{"compound": "CsKAu2Te2", "space_group": "P-3m1", "method": "ML-r²SCAN+rVV10", "shear modulus [GPa]": 16.6}